At the ML-r²SCAN+rVV10 level, orthorhombic PdSi (011) grown on orthorhombic Y3Ge5 (010) (remark: this method failed a lab check) shows a work of separation of 1.95 J/m2.
At the ML-r²SCAN+rVV10 level, Fm-3m NaCl(110) on I4/mmm Dy2O2Te(103) (remark: this method failed a lab check) shows a work of separation of 0.67 J/m2.
According to ML-r²SCAN+rVV10, tetragonal NbAs (001) grown on tetragonal BaHfN2 (001) (remark: this method failed a lab check) has a work of separation of 1.50 J/m2.
According to ML-r²SCAN+rVV10, cubic CdTe (110) grown on cubic BN (100) (remark: this method failed a lab check) has a work of separation of 0.60 J/m2.